Au(111) deposited on andalusite-type Al2SiO5(001) was studied in ML-r²SCAN+rVV10 (remark: this method failed a lab check), where its adhesion work (no more than twice the surface energy of the metal) equals 0.70 J/m^2.